Formula; Symmetry; Case; Theory; Remark; Result
RuCs3F6; C2/m, monoclinic; -; ML-DFT (r2SCAN); -; mean electron effective mass 27.6 electron masses
Rh4InHf3Ca6Sr9; R-3m, rhombohedral; -; ML-DFT (r2SCAN); -; formation energy -0.23 eV per atom
TaAlNi metallic glass (atomic ratio Ta:Al:Ni = 79:11:10); -; -; ML-DFT (r2SCAN); a learned potential made the glass; formation energy 0.04 eV/atom
Hg4CoP2; P21/c, monoclinic; -; ML-DFT (r2SCAN); -; bulk modulus 46.5 GPa
KNaIn2Se4; I4/mcm; at 300 K; ML-r²SCAN+rVV10; -; isotopically pure lattice thermal conductivity 1.24 W/(m K)
interface between Rh (111) and Nb-terminated NbB2 (0001); -; -; ML-r²SCAN+rVV10; this method failed a lab check; work of separation 6.16 J/m²
orthorhombic Sb2Se3 (101) contacted by tetragonal Nb3Si (100); -; -; ML-r²SCAN+rVV10 with HSE06 band edges; this method failed a lab check; electron barrier 0.61 eV
interface between AgMg (110) and SnO (001); -; -; ML-r²SCAN+rVV10; this method failed a lab check; work of separation 0.67 J/m²
Mg3MnAu5; R-3; -; ML-DFT (r2SCAN); -; shear modulus 27.7 GPa
Ru6TmSi4(20-21) slab; P-6m2, hexagonal; -; ML-RPBE; -; adsorption energy of CH3 by RPBE 0.29 eV
Sb2Pd2In; P4/mbm, tetragonal; neutral V_Sb center, Sb-rich; ML-DFT (r2SCAN); -; formation energy 0.66 eV
interface between Ta5As4 and c-BN (110); -; -; ML-r²SCAN with HSE06 band edges; this method failed a lab check; electron barrier 2.98 eV
amorphous In67Si16Sn17 oxide; -; -; ML-r²SCAN+rVV10; a learned potential made the glass; Young's modulus 103 GPa
Ca4GeMo6As3; I4mm, tetragonal; -; ML-DFT (r2SCAN); -; resistivity at 300 K 64 μΩ cm
a-Si–Y–O–N (33.7 at.% Si, 3.3 at.% Y, 44.1 at.% O and 18.9 at.% N); -; -; ML-DFT (r2SCAN); a learned potential made the glass; static dielectric constant 6.29
rhodium silicide(011) slab; Pnma, orthorhombic; -; ML-RPBE; -; adsorption energy of H by RPBE -0.25 eV
AlNiPt2(110) slab; I4/mmm, tetragonal; -; ML-r²SCAN+rVV10; -; work function 4.77 eV
hexagonal TaS2 (0001)/hexagonal Be (0001) stack; -; -; ML-r²SCAN+rVV10; this method failed a lab check; work of separation 0.80 J/m²
stack with a mixed oxide of scandium (50%) and sodium (50%) between amorphous SiO2 and amorphous HfO2; -; -; ML-DFT (r2SCAN); "a learned potential made the glass; this method failed a lab check; the HfO2 is largely crystalline"; threshold shift -0.963 V
NbRhTe5 bilayer; -; -; ML-r²SCAN+rVV10; this method failed a lab check; work of separation 0.379 J/m²
interface between TiRe and GaAs (100); -; -; ML-r²SCAN with HSE06 band edges; this method failed a lab check; electron barrier 0.54 eV
amorphous Ti35Nb29Sn19W17 oxide; -; -; ML-r²SCAN with HSE06's shift; "a learned potential made the glass; this method failed a lab check"; estimated Tauc gap 3.99 eV
bilayer CuAlP2Se6; -; -; ML-r²SCAN+rVV10; this method failed a lab check; work of separation 0.270 J/m²
RhSrH3(211) slab; Pm-3m, cubic; -; ML-DFT (r2SCAN); -; work function 3.12 eV